# Predictions of a model fitted to DFT (not simulated directly)

Within ML-r2SCAN shifted to the HSE06 gap, Sr15Sn(CN2)16 [R3m] is found to have a direct absorption at 589 nm of 0.0 per μm.
Within ML-r2SCAN shifted to the HSE06 gap, monoclinic BaCa2F6 [C2/m] is found to have a direct absorption at 589 nm of 0.0 per μm.
Within ML-r2SCAN+rVV10 shifted to the HSE06 gap, rhombohedral Na2TlNpBr6 [R3] is found to have a direct absorption at 589 nm of 0.0 per μm.
Within ML-r2SCAN shifted to the HSE06 gap, trigonal Li2InCu2BiF12 [P-3m1] is found to have a direct absorption at 589 nm of 0.0 per μm.